| Compound | Space group | Functional | Estimated band gap [eV] |
|---|---|---|---|
| TaPtGa | Cmcm | ML-HSE06 | 0.00 |